Crystal, Symmetry, Case, Functional, Result
GaScO3, C2/m, (001) surface, ML-r2SCAN, r²SCAN ΔE_ads(O) 2.67 eV
(100) Cu24Al5 surface, "I-43m, cubic", -, an ML model of the study of adsorption in HSE06 (starting from r²SCAN's structures), fluorine adsorption energy calculated with the HSE06 hybrid functional -1.26 eV
(010) Rh3Ge7 surface, "Cmmm, orthorhombic", -, ML-RPBE, RPBE-calculated nitrogen adsorption energy ΔE_N* 1.08 eV
CsVSe2S, P-1, (011) surface, ML-r2SCAN, r²SCAN adsorption energy of CO -0.22 eV
(100) Pd3Pb2As surface, "Cmc2_1, orthorhombic", -, an ML model of the study of adsorption in HSE06+D4 (starting from r²SCAN's structures), H adsorption energy (HSE06+D4) -0.08 eV
(120) Ta5Mn4P4 surface, "I4/m, tetragonal", -, ML-r2SCAN, r²SCAN ΔE_ads(O) -2.37 eV
CaPd4Sn2, P42/mnm, (100) surface, ML-RPBE, RPBE-calculated oxygen adsorption energy ΔE_O* -0.16 eV
(001) LaY3Ag2 surface, "P4/mmm, tetragonal", -, ML-RPBE, RPBE-calculated oxygen adsorption energy ΔE_O* -3.07 eV
(201) Ni2Au2In surface, "P4/mbm, tetragonal", -, ML-r2SCAN, r²SCAN ΔE_ads(F) -0.39 eV
(010) Ru7MnO16 surface, "Immm, orthorhombic", -, ML-r2SCAN, r²SCAN adsorption energy of CH3 -0.12 eV
(311) Cu6CdO8 surface, "Fm-3m, cubic", -, an ML model of the study of adsorption in HSE06+D4 (starting from r²SCAN's structures), adsorption energy E_ads of OH calculated using HSE06 with the D4 dispersion correction 0.84 eV
(221) Mg3Ni5 surface, "Cmmm, orthorhombic", -, ML-RPBE, COOH adsorption energy (RPBE) -1.33 eV